# Learned estimates of DFT results (not first-principles results)

With ML-r2SCAN, we obtain for MgSi9C9 (space group P3m1) (remark: without LO-TO splitting) a top zone-centre optical mode of 969 cm⁻¹.
Calculations on Th₄Fe₄Sb₃PC₄ (space group R3̄, #148) with ML-r2SCAN (remark: without LO-TO splitting) yield a top zone-centre optical mode of 810 cm⁻¹.
With ML-r2SCAN+rVV10, we obtain for Hg₃HfSe₂Br₆ (space group P2₁/c, #14) (remark: without LO-TO splitting) a top zone-centre optical mode of 253 cm⁻¹.
Calculations on potassium stannate trihydrate (K₂Sn(OH)₆) (space group R3̄, #148) with ML-r2SCAN (remark: without LO-TO splitting) yield a top zone-centre optical mode of 3639 cm⁻¹.
Calculations on C₆F₄Br₂ (space group P2₁/c, #14) with ML-r2SCAN+rVV10 (remark: without LO-TO splitting) yield a top zone-centre optical mode of 1701 cm⁻¹.
With ML-r2SCAN, we obtain for LiIn5S8 (space group Pbcn) (remark: without LO-TO splitting) a top zone-centre optical mode of 382 cm⁻¹.
With ML-r2SCAN, we obtain for PbRb₂O₃ (space group Cmmm, #65) (remark: without LO-TO splitting) a top zone-centre optical mode of 574 cm⁻¹.
With ML-r2SCAN, we obtain for RbKBa₄O₅ (space group P2/m, #10) (remark: without LO-TO splitting) a top zone-centre optical mode of 418 cm⁻¹.
With ML-r2SCAN, we obtain for B₆Te₂MoAs₃ (space group P31m, #157) (remark: without LO-TO splitting) a top zone-centre optical mode of 880 cm⁻¹.
Calculations on Ba₃GaSe₄Cl (space group Pnma, #62) with ML-r2SCAN+rVV10 (remark: without LO-TO splitting) yield a top zone-centre optical mode of 291 cm⁻¹.
Calculations on C₁₃H₉ClO₂ (space group P1̄, #2) with ML-r2SCAN (remark: without LO-TO splitting) yield a top zone-centre optical mode of 3063 cm⁻¹.
Calculations on SrPbGeO₄ (space group P2₁2₁2₁, #19) with ML-r2SCAN (remark: without LO-TO splitting) yield a top zone-centre optical mode of 782 cm⁻¹.
Calculations on K₃ScSb₂O₆ (space group P3̄m1, #164) with ML-r2SCAN (remark: without LO-TO splitting) yield a top zone-centre optical mode of 771 cm⁻¹.
Calculations on Ba₃Bi₃P₂F₁₆ (space group P4̄m2, #115) with ML-r2SCAN (remark: without LO-TO splitting) yield a top zone-centre optical mode of 683 cm⁻¹.
With ML-r2SCAN, we obtain for LiN3 (space group R-3m) (remark: without LO-TO splitting) a top zone-centre optical mode of 2249 cm⁻¹.
With ML-PBEsol+U, we obtain for K₉Cr₆Ni₆Sb₃O₂₈ (space group P1̄, #2) (remark: without LO-TO splitting) a top zone-centre optical mode of 713 cm⁻¹.